A fitted model's guesses for materials that may not exist (not simulated directly):

Formula & Theory & Remark & CBO (second layer relative to the first layer) [eV] \\
\hline
ZnxMg1−xSe (x = 0.8125)/HgxMg1−xS (x = 0.25) grown on InP(001) & ML-HSE06 + spin-orbit coupling & this method failed a lab check & -0.26 \\
In0.3125Al0.25Ga0.4375As/InxGa1−xP (x = 0.3125) grown on InP(001) & ML-HSE06 + spin-orbit coupling & this method failed a lab check & 0.20 \\
In0.3125Al0.6875As0.3125P0.6875/InxGa1−xAs (x = 0.125) grown on GaAs(001) & ML-HSE06 + spin-orbit coupling & this method failed a lab check & -0.24 \\
In0.1875Al0.8125As0.9375Sb0.0625/In0.9375Ga0.0625As0.8125P0.1875 grown on InP(001) & ML-HSE06 + spin-orbit coupling & this method failed a lab check & -0.90 \\
indium arsenide/In0.25Al0.75As0.25Sb0.75 grown on In0.125Al0.875Sb(001) & ML-HSE06 + spin-orbit coupling & this method failed a lab check & 1.33 \\
indium arsenide/Al0.625Ga0.375As0.4375Sb0.5625 grown on In0.25Al0.125Ga0.625As(110) & ML-HSE06 + spin-orbit coupling & this method failed a lab check & 0.85 \\
aluminum phosphide/In0.6875Ga0.3125As0.5P0.5 grown on InP(001) & ML-HSE06 + spin-orbit coupling & this method failed a lab check & -0.11 \\
In0.3125Ga0.6875As0.3125Sb0.6875/InP on GaSb(001) & ML-HSE06 + spin-orbit coupling & this method failed a lab check & -0.02 \\
Si1−xGex (x = 0.46875)/HgxMg1−xS (x = 0.125) grown on Ge(110) & ML-HSE06 + spin-orbit coupling & this method failed a lab check & 0.08 \\
AlxGa1−xSb (x = 0.8125)/InxAl1−xSb (x = 0.125) grown on Zn0.52Cd0.48Se(110) & ML-HSE06 + spin-orbit coupling & this method failed a lab check & -0.05 \\
In0.0625Ga0.9375As0.125Sb0.875/InAs1−xPx (x = 0.875) grown on InP(001) & ML-HSE06 + spin-orbit coupling & this method failed a lab check & -0.46 \\
Hg0.0625Cd0.5Mg0.4375S0.125Se0.75Te0.125/Al0.9375Ga0.0625As0.375Sb0.625 grown on In0.375Al0.625As(001) & ML-HSE06 + spin-orbit coupling & this method failed a lab check & 0.72 \\
Si1−xGex (x = 0.375)/Si1−xGex (x = 0.28125) grown on Si0.625Ge0.375(001) & ML-HSE06 + spin-orbit coupling & this method failed a lab check & -0.08 \\
In0.1875Al0.3125Ga0.5As/InxGa1−xP (x = 0.25) grown on GaAs(001) & ML-HSE06 + spin-orbit coupling & this method failed a lab check & 0.10 \\
In0.1875Ga0.8125As0.25Sb0.75/In0.3125Al0.6875As0.25Sb0.75 grown on In0.55Ga0.45As(001) & ML-HSE06 + spin-orbit coupling & this method failed a lab check & 0.38 \\
GaAs1−xSbx (x = 0.75)/InAs1−xPx (x = 0.625) grown on AlP0.25Sb0.75(001) & ML-HSE06 + spin-orbit coupling & this method failed a lab check & -0.39 \\
In0.375Al0.625As0.5625P0.4375/AlAs1−xPx (x = 0.375) grown on GaAs(001) & ML-HSE06 + spin-orbit coupling & this method failed a lab check & -0.24 \\
In0.125Al0.6875Ga0.1875N/Al0.9375Ga0.0625N on AlN(0001) & ML-HSE06 + spin-orbit coupling & this method failed a lab check & 1.00 \\
ZnxCd1−xSe (x = 0.8125)/aluminum phosphide grown on InP(001) & ML-HSE06 + spin-orbit coupling & this method failed a lab check & -0.07 \\
aluminum arsenide/Al0.5Ga0.5As0.5P0.5 grown on InAs0.875Sb0.125(001) & ML-HSE06 + spin-orbit coupling & this method failed a lab check & -0.16 \\
Ge1−xSnx (x = 0.09375)/HgxZn1−xS (x = 0.25) grown on GaSb(001) & ML-HSE06 + spin-orbit coupling & this method failed a lab check & 0.20 \\
Si1−xGex (x = 0.90625)/InxAl1−xAs (x = 0.0625) grown on InAs(001) & ML-HSE06 + spin-orbit coupling & this method failed a lab check & 0.59 \\
Hg0.0625Zn0.3125Mg0.625S/GaP0.875Sb0.125 on GaAs(001) & ML-HSE06 + spin-orbit coupling & this method failed a lab check & 0.00 \\
In0.25Ga0.75P0.1875Sb0.8125/GaSb on InAs(001) & ML-HSE06 + spin-orbit coupling & this method failed a lab check & 0.23 \\